1. LaAl0.25In0.75O3/BaTiO3 on GdScO3(001): an ML model of a dielectric-dependent hybrid + spin-orbit coupling (remark: this method failed a lab check) hole barrier from the first layer into the second -0.04 eV
2. SrGeO3/SrZr0.25Ti0.75O3 on SrGeO3(001): an ML model of a dielectric-dependent hybrid + spin-orbit coupling (remark: this method failed a lab check) hole barrier from the first layer into the second 0.03 eV
3. β-Al₀.₂₅Ga₁.₇₅O₃–β-Al₀.₅In₀.₅GaO₃ heterointerface on β-Ga₂O₃(2̄01): an ML model of a dielectric-dependent hybrid + spin-orbit coupling (remark: this method failed a lab check) hole barrier from the first layer into the second -0.42 eV
4. PbGeO₃–BaTi₀.₅Ge₀.₅O₃ heterointerface on LaAlO₃(001): an ML model of a dielectric-dependent hybrid + spin-orbit coupling (remark: this method failed a lab check) hole barrier from the first layer into the second 0.80 eV